Properties predicted by machine learning for known or invented materials (not first-principles results).

When a-Sr–C–N–H (16 at.% Sr, 73 at.% C, 8 at.% N and 3 at.% H, 2.891 g/cm3) is calculated with ML-r²SCAN+rVV10 (remark: a learned potential made the glass), the modulus of elasticity in tension is 280 GPa.

When a-In0.36Ga0.35Al0.22Mg0.07Ox is calculated with ML-r²SCAN+rVV10 (remark: a learned potential made the glass), the modulus of elasticity in tension is 116 GPa.

When a-Hf–Ge–Se (13 at.% Hf, 28 at.% Ge and 59 at.% Se) is calculated with ML-r²SCAN+rVV10 (remark: a learned potential made the glass), the modulus of elasticity in tension is 26.3 GPa.

We ran ML-r2SCAN on Ti–Ta–Ni metallic glass (49 at.% Ti, 36 at.% Ta and 15 at.% Ni) (remark: a learned potential made the glass; the modulus is about 15% above a fully relaxed glass's) and found that its modulus of elasticity in tension is 104 GPa.

When a-W–C–H (36 at.% W, 22 at.% C and 42 at.% H, 2.208 g/cm3) is calculated with ML-r²SCAN+rVV10 (remark: a learned potential made the glass), the modulus of elasticity in tension is 217 GPa.

When a-SiYSrOx (Si:Y:Sr = 81:13:6) is calculated with ML-r²SCAN+rVV10 (remark: a learned potential made the glass), the modulus of elasticity in tension is 68 GPa.

We ran ML-r²SCAN+rVV10 on a-Mg–C–H (34 at.% Mg, 57 at.% C and 9 at.% H, 2.234 g/cm3) (remark: a learned potential made the glass) and found that its modulus of elasticity in tension is 135 GPa.

We ran ML-r²SCAN+rVV10 on a-Au–C–N–H (52 at.% Au, 20 at.% C, 11 at.% N and 17 at.% H, 2.249 g/cm3) (remark: a learned potential made the glass) and found that its modulus of elasticity in tension is 84 GPa.

When a-Si0.75Mg0.17La0.08Ox is calculated with ML-r²SCAN+rVV10 (remark: a learned potential made the glass), the modulus of elasticity in tension is 72 GPa.

We ran ML-r²SCAN+rVV10 on amorphous Ge73Si24La3 oxide (remark: a learned potential made the glass) and found that its modulus of elasticity in tension is 49.3 GPa.

We ran ML-r²SCAN+rVV10 on amorphous As20Si43S28Te9 (remark: a learned potential made the glass) and found that its modulus of elasticity in tension is 34.5 GPa.

When W–Si–B–P metallic glass (64 at.% W, 6 at.% Si, 12 at.% B and 18 at.% P) is calculated with ML-r2SCAN (remark: a learned potential made the glass; the modulus is about 15% above a fully relaxed glass's), the modulus of elasticity in tension is 229 GPa.